Note: every value here is a machine-learned estimate of the named method's result; none was calculated or measured. Some random noise has been added.

With exchange and correlation described by estimated r2SCAN+rVV10, the relaxed work of adhesion for Pt(111) bonded to PtCoO2(01-12) (delafossite structure) with 7.7e14 H atoms per square centimetre in between (remark: this method has passed no lab check, and failed one on pairs that react) is about 1.6 J/m2.
Estimated r2SCAN predicts the interface segregation energy (referenced to the dopant inside the semiconductor, negative if the best interface site attracts it) for Sn substituting for Si where Ni2B meets Si(001) (remark: an idealized interface) to be -0.4 eV.
Using estimated r2SCAN, we find that the bulk-to-interface transfer energy (dopant energy at the best interface site minus that in the semiconductor) for Zr6FeAl2 on Si(001) with an extra H atom between lattice sites at the interface (remark: an idealized interface) is -1.6 eV.
Turning to an interstitial C atom placed at the Y5Ge3-on-Si(111) interface (remark: an idealized interface), the estimated r2SCAN interfacial segregation energy amounts to -3.3 eV.
The estimated HSE06 functional places the interstitial binding energy (relative to the existing neutral cluster and a distant neutral interstitial, positive if bound) for silicon containing Mn at an interstitial site attached to a dopant-vacancy complex of composition Sn2V at 2.0 eV.
The estimated r2SCAN segregation energy for amorphous Al0.6Hf0.4O1.7 on SiGe(001) with an extra Nb atom between lattice sites at the interface (remark: an idealized interface; a learned potential made the glass) is about -0.30 eV.
Checked the estimated r2SCAN relaxed separation work (lower of the values for leaving the impurity on the film or on the substrate) for Ta(110) bonded to Sc2O3(110) (bixbyite structure) with Zr at a coverage of 1.00 ML in between (remark: not checked against measurements) and got 1.7 J/m2.
